Values estimated by a neural network for possibly hypothetical materials (not calculations):

| Compound | Theory | Remark | Valence band discontinuity ΔE_v (positive if higher in the first layer) [eV] |
|---|---|---|---|
| InAs0.8125P0.1875/InAs on InAs(110) | ML-HSE06+SOC | this method failed a lab check | -0.06 |
| AlAs0.5625Sb0.4375/GaAs0.4375P0.5625 on InP(001) | ML-HSE06+SOC | this method failed a lab check | -0.14 |
| junction between AlGaAs (Al content 12.5%) and AlGaAs (Al content 43.75%) on GaAs0.4375P0.5625(001) | ML-HSE06+SOC | this method failed a lab check | 0.19 |
| junction between In0.625Al0.375As0.625Sb0.375 and In0.5625Al0.4375As0.1875Sb0.8125 on AlSb(001) | ML-HSE06+SOC | this method failed a lab check | -0.25 |
| junction between In0.4375Ga0.5625As0.9375Sb0.0625 and In0.5Al0.5As0.75P0.25 on In0.875Al0.125As(001) | ML-HSE06+SOC | this method failed a lab check | 0.38 |
| Hg0.0625Mg0.9375Te/Hg0.6875Cd0.3125Se0.1875Te0.8125 on CdS0.1875Te0.8125(110) | ML-HSE06+SOC | this method failed a lab check | -0.87 |
| junction between InGaAs (In content 37.5%) and AlAsP (P content 62.5%) on GaAs(001) | ML-HSE06+SOC | this method failed a lab check | 0.92 |
| GaSb/In0.25Ga0.75As0.3125Sb0.6875 on GaSb(001) | ML-HSE06+SOC | this method failed a lab check | 0.09 |